* Au$_4$Ga$_7$La$_3$ [C2/m]: ML-r2SCAN interband part of Im ε(ω) at a photon energy of 1.25 eV 40.8
* Ag$_3$PtY$_3$Zn$_4$Zr$_6$ [P4mm]: ML-r2SCAN interband part of Im ε(ω) at a photon energy of 1.25 eV 31.6
* RhSi$_2$W [Amm2]: ML-r2SCAN interband part of Im ε(ω) at a photon energy of 1.25 eV 18.7
* GeLaOP [P4/nmm]: ML-r2SCAN interband part of Im ε(ω) at a photon energy of 1.25 eV 1.94
* Al$_3$Mg [Imma]: ML-r2SCAN interband part of Im ε(ω) at a photon energy of 1.25 eV 46.3
* Cu$_7$H$_6$Ru [I4/mmm]: ML-r2SCAN interband part of Im ε(ω) at a photon energy of 1.25 eV 25.8
* LaPb$_2$Sc$_6$ [P-62m]: ML-r2SCAN interband part of Im ε(ω) at a photon energy of 1.25 eV 22.8
* In$_3$Mn [P2$_1$/m]: ML-r2SCAN interband part of Im ε(ω) at a photon energy of 1.25 eV 49.4